Surrogate-model predictions

CuInSe2(101) (I-42d) grown on Zn2PN3(100) (Cmc21)
functional: ML-r²SCAN+rVV10
ideal work of separation: 0.7 J m⁻²

Pnma TiSi(001) on I41md NbP(101)
functional: ML-r²SCAN+rVV10
ideal work of separation: 2.83 J m⁻²

I4/m Ti5Te4(110) on Cmcm ZrSi(001)
functional: ML-r²SCAN+rVV10
ideal work of separation: 1.27 J m⁻²

HgI2(001) (P42/nmc) grown on GaSe(0001) (P-6m2)
functional: ML-r²SCAN+rVV10
ideal work of separation: 0.19 J m⁻²

Im-3m Na(110) on Cmcm BaPd(010)
functional: ML-r²SCAN+rVV10
ideal work of separation: 0.46 J m⁻²

Nb2C(201) (Pnma) grown on MgO(100) (Fm-3m)
functional: ML-r²SCAN+rVV10
remark: this method failed a lab check: work of separation
ideal work of separation: 1.68 J m⁻²

I4/mmm TiH2(101) on I-42m Cu2CdSnTe4(101)
functional: ML-r²SCAN+rVV10
remark: this method failed a lab check: work of separation
ideal work of separation: 1.22 J m⁻²

WSi2(001) (I4/mmm) grown on Ca(110) (Fm-3m)
functional: ML-r²SCAN+rVV10
ideal work of separation: 2.6 J m⁻²

Cd(10-10) (P63/mmc) grown on LaGa2(10-11) (P6/mmm)
functional: ML-r²SCAN+rVV10
ideal work of separation: 1.56 J m⁻²

I-4 Ti3Ge(110) on P-31m Ta2N(10-10)
functional: ML-r²SCAN+rVV10
ideal work of separation: 4.73 J m⁻²

Ru7B3(11-20) (P63mc) grown on RbIO3(11-20) (R3m)
functional: ML-r²SCAN+rVV10
remark: this method failed a lab check: work of separation
ideal work of separation: 1.81 J m⁻²

Rh2O3(010) (Pbcn) grown on GeTe(110) (Fm-3m)
functional: ML-r²SCAN+rVV10
ideal work of separation: 1.35 J m⁻²

Pnma SrSnO3(001) on Fd-3m CoAl2O4(110)
functional: ML-r²SCAN+rVV10
ideal work of separation: 3.1 J m⁻²

Pb2ZrTiO6(110) (I4mm) [perovskite (100)] grown on CuI(110) (F-43m)
functional: ML-r²SCAN+rVV10
ideal work of separation: 0.34 J m⁻²

TaO2(100) (P42/mnm) grown on Mo3Si(100) (Pm-3n)
functional: ML-r²SCAN+rVV10
ideal work of separation: 2.75 J m⁻²

DyH2(111) (Fm-3m) grown on Sn(100) (I41/amd)
functional: ML-r²SCAN+rVV10
ideal work of separation: 1.39 J m⁻²